Estimated by a model fitted to DFT

[ML-r2SCAN+rVV10] Ba (110)/Si-ended W5Si3 (110) interface (remark: this method has passed no lab check, and failed one on pairs that react): W_sep = 1.93 J m⁻²
[ML-r2SCAN+rVV10] cubic NbO (100)/cubic SrO (100) stack (remark: this method failed a lab check: work of separation): W_sep = 1.01 J m⁻²
[ML-r2SCAN+rVV10] Pm-3m HoRh(111) on Pbcn FeAl3Si2(110): W_sep = 3.75 J m⁻²
[ML-r2SCAN+rVV10] cubic CoGa (110)/cubic CaSe (100) stack (remark: this method failed a lab check: work of separation): W_sep = 0.76 J m⁻²
[ML-r2SCAN+rVV10] Cmcm ScGe(001) on R-3m Cs2O(10-14) (remark: this method failed a lab check: work of separation): W_sep = 1.24 J m⁻²
[ML-r2SCAN+rVV10] Pt(111) on B-ended Ta2B(001) (CuAl2 structure) (remark: this method has passed no lab check, and failed one on pairs that react): W_sep = 4.8 J m⁻²
[ML-r2SCAN+rVV10] hexagonal FeSn (10-10)/cubic ZrMo2 (110) stack: W_sep = 3.4 J m⁻²
[ML-r2SCAN+rVV10] CrSi2-type NbGe2 (10-10)/B2 TbZn (110) stack: W_sep = 2.88 J m⁻²
[ML-r2SCAN+rVV10] orthorhombic Hf3AlN (001)/tetragonal Pd4S (100) stack: W_sep = 4.69 J m⁻²
[ML-r2SCAN+rVV10] hexagonal AlB2 (10-11)/orthorhombic YSi (010) stack: W_sep = 2.11 J m⁻²
[ML-r2SCAN+rVV10] MAX-phase Ti2GaN (0001)/cubic MgAl2O4 (111) stack (remark: this method failed a lab check: work of separation): W_sep = 3.12 J m⁻²
[ML-r2SCAN+rVV10] hexagonal ZnO (0001)A/cubic BAs (111)A stack: W_sep = 3.17 J m⁻²
[ML-r2SCAN+rVV10] Cmcm YGe3(001) on P21/c SrBiO3(011) (remark: this method failed a lab check: work of separation): W_sep = 2.11 J m⁻²
[ML-r2SCAN+rVV10] zircon-type HfSiO4 (110)/β-Li3Sb (100) stack: W_sep = 0.76 J m⁻²
[ML-r2SCAN+rVV10] cubic NiMnSb (111)/body-centered cubic Li (110) stack: W_sep = 1.92 J m⁻²
[ML-r2SCAN+rVV10] P-3m1 SrMg2As2(10-11) on P-3m1 Hf2N2S(01-11): W_sep = 0.79 J m⁻²